Machine-learning estimates, not calculations

orthorhombic Co2Si (100)/hexagonal MgTe (10-10) was studied in estimated r²SCAN+rVV10 (remark: this method failed a lab check: work of separation), where its work of separation equals 1.5 J/m².